Estimates from a network trained on simulations for real and hypothetical materials

ML-HSE06 gives Ca2Ti2O5Br2 in Cm an estimated VBM–CBM gap of 3.55 eV.
ML-r2SCAN predicts that Fe2Cr6C in Pmm2 has a formation energy of 0.18 eV/atom.
an ML model of a dielectric-dependent hybrid + spin-orbit coupling gives the LaAl0.25Sc0.75O3–SrTiO3 heterointerface on a (001) LaAlO3 substrate (remark: this method failed a lab check) an Ev(LaAl0.25Sc0.75O3) - Ev(SrTiO3) of -0.02 eV.
ML-r2SCAN predicts that a TbRh2Ga2C(112) slab in I4/mmm has a surface energy σ of 1.39 J/m^2.
ML-r2SCAN+rVV10 with HSE06 band edges predicts that R3m InSe(0001) covered by Pnma Sb2S3(100) has an Ev(Sb2S3) - Ev(InSe) of -0.06 eV.
ML-r2SCAN+rVV10 gives a-Au62C38 (mass density 2.099 g cm⁻³) (remark: a learned potential made the glass) an energy of formation ΔEf of 0.25 eV/atom.
ML-r2SCAN+U predicts that Mg2ZnF6 in P4/mnc (remark: without LO-TO splitting) has a maximum zone-center phonon frequency (no LO-TO splitting) of 570 cm⁻¹.
ML-r2SCAN+rVV10 predicts that the (122) surface of RbCaDyGaSe4 in Amm2 (remark: 4f levels left out) has an ionization potential (IP) of 4.26 eV.